However they are worded, all statements below give machine-learned estimates of the named method's results, not calculations or measurements. Some random noise has been added.

For reference, the estimated r2SCAN+rVV10 relaxed separation work for the copper(111)/molybdenum diboride (10-14) interface with an amount of C equivalent to 2/3 ML (remark: this method has passed no lab check, and failed one on pairs that react) is 2.07 J/m2.
Using estimated r2SCAN+rVV10, we find that the relaxed separation work (lower of the values for leaving the impurity on the film or on the substrate) for an overlayer of CuZn(110) on rock salt-structured tantalum nitride (001) with a sheet density of 5.2e14 Ti atoms per cm² at the buried interface (remark: this method has passed no lab check, and failed one on pairs that react) is 3.28 J/m2.
Applied to sodium(110) on baddeleyite-structured zirconia(111) with 1.3e15 atoms/cm² of B trapped beneath the film (remark: this method failed a lab check: a work of adhesion's change between two substrates), estimated r2SCAN+rVV10 gives the separation energy per unit area (after relaxation, impurity kept on the side that minimizes the energy) as 0.6 J/m2.
The value we adopt for the estimated r2SCAN relaxed adhesion energy (work per area to split the interface, minimized over which surface keeps the impurity) of an overlayer of gallium(010) on titanium monosilicide (001) with C at a coverage of 1.44 ML at the buried interface (remark: not checked against measurements) is 1.4 J/m2.
When a layer of tin(100) on a substrate of lanthanum oxybromide (001) with a sheet density of 2.9e14 Al atoms per cm² sandwiched between them (remark: not checked against measurements) is treated with estimated r2SCAN, the relaxed work of separation (impurity left on the energetically preferred surface) is about 0.16 J/m2.
In the case of the rhodium(001)/zirconium silicate (101) interface with N at an areal density of 7.6 nm^-2 (remark: this method failed a lab check: a work of adhesion's change between two substrates), the interfacial work of separation (both surfaces relaxed, impurity retained by the one that binds it more strongly) from estimated r2SCAN+rVV10 is about 1.0 J/m2.
With the estimated r2SCAN functional, the relaxed interfacial work of separation for the rhodium(001)/rutile-structured titanium dioxide (110) interface after the addition of 0.18 ML of F (remark: not checked against measurements) works out to about 1.3 J/m2.
We report the estimated r2SCAN relaxed work of separation (cost per unit area of detaching the film, with the impurity on the more favourable face) for the platinum(111)/zinc oxide (11-20) boundary decorated with 2.3 atoms/nm² of C (remark: not checked against measurements) as 1.4 J/m2.
Estimated r2SCAN+rVV10 puts the impurity-modified work of separation for nickel monoaluminide (110) on yttrium fluoride (010) with 8.4e14 F atoms per square centimetre trapped beneath the film (remark: this method failed a lab check: a work of adhesion's change between two substrates) at 0.6 J/m2.
Our estimated r2SCAN estimate of the relaxed work of separation (impurity left on the energetically preferred surface) for CuAu(101)/cuprous oxide (111) with 1.2e15 atoms/cm² of Zr between film and substrate (remark: not checked against measurements) is about 1.7 J/m2.
With exchange and correlation described by estimated r2SCAN, the relaxed separation work (lower of the values for leaving the impurity on the film or on the substrate) for a film of cadmium(0001) on lithium tantalate (11-20) with 6.2 atoms of N per square nanometre at the interface (remark: not checked against measurements) is about 0.67 J/m2.
The estimated r2SCAN+rVV10 impurity-modified work of separation for tantalum(110) on tantalum pentoxide (100) with B at a coverage of 0.80 ML between them (remark: this method failed a lab check: a work of adhesion's change between two substrates) is 1.2 J/m2.
